Calculated results with some random noise added

## 4H-SiC (P63mc), 1NN complex of the N-on-C substitution with the Mg-on-Si substitution
approximate HSE06 results
binding energy for E_F pinned at the conduction band's bottom: 1.85 eV

## bixbyite In2O3, substitutional Mg on the In site and the N-on-O substitution on neighbouring sites
approximate HSE06 results
transition level above valence band (+1/-1): 1.82 eV

## SnO2 (P42/mnm), +1 state of vacancy-assisted F on O sites (with V_O), rutile
approximate HSE06 results
remark: The lowest form has the vacancy as far from the guest as the definition allows, so they may repel, and be kept together only by the definition; In r2SCAN, at the highest saddle, a mostly filled level lies 0.13 eV above the host's conduction edge, so with that method's gap the defect may not hold this charge there
kinetic barrier to long-range diffusion (in all three dimensions): 2.52 eV

## Al2O3, +2 state of Be_i, corundum
approximate r2SCAN results
long-range migration barrier (in all three dimensions): 1.35 eV

## In0.5Ga0.5As, with In and Ga in alternate (001) planes (the real alloy is mostly random), carbon atom occupying an arsenic site paired with a zinc atom occupying a gallium site
approximate HSE06 results
neutral-state association energy: -0.3 eV

## C (Fd-3m), Al at a C site next to N replacing a C atom
approximate HSE06 results
binding energy of the pair in charge state -2: 1.44 eV

## wurtzite AlN, C_N-V_Al complex
approximate HSE06 results
remark: C_N–v_Al can rearrange into a lower defect
thermodynamic -2/-3 level above the valence band: 3.07 eV

## β-Si3N4, Ti occupying one Si site as a nearest neighbour of substitutional Si on the N site
approximate HSE06 results
energy of the +2/+1 transition above the valence band top: 1.84 eV

## polar orthorhombic HfO2, one H atom in an interstitial position adjacent to a vacancy left by a missing Hf atom
approximate HSE06 results
remark: v_Hf can rearrange into a lower defect
fixed-charge binding energy for v_Hf(-2) + H_i(+1) → v_Hf–H_i(-1): 1.97 eV

## wurtzite ZnO, Na_Zn substitutional defect next to Al at a site normally held by Zn
approximate HSE06 results
remark: a level of Na_Zn may be missing
binding energy with the Fermi level at the conduction band's bottom: 0.41 eV

## Ni, In_Ni-V_Ni pair, fcc
approximate r2SCAN results
migration barrier (in all three dimensions): 1.29 eV

## alpha-SnO, complex of an In_Sn substitution and indium in place of one tin atom
approximate HSE06 results
complex binding energy with E_F at mid-gap: -0.02 eV

## α-quartz SiO2 (P3221), B_Si substitutional defect immediately neighbouring Li at an interstitial site
approximate HSE06 results
binding energy (positive if they attract) (Fermi level at the valence band's top): -0.38 eV

## crystalline InGaZnO4, with Ga and Zn ordered in rows, Si_Ga-O_i pair
approximate HSE06 results
Fermi-level-dependent binding energy at the conduction band's bottom: 1.5 eV

## Hf0.5Zr0.5O2 in hafnia's polar orthorhombic form, with Hf and Zr in alternate (001) planes, Ta replacing a Hf atom paired with a vacancy on the Hf site
approximate HSE06 results
remark: Ta_Hf–v_Hf(-4) may not be converged; v_Hf can rearrange into a lower defect
charge-conserving binding energy for Ta_Hf(0) + v_Hf(-4) → Ta_Hf–v_Hf(-4): 0.06 eV

## monoclinic ZrO2, complex of calcium at a zirconium site and yttrium on the zirconium site
approximate HSE06 results
binding energy for E_F pinned at mid-gap: -0.21 eV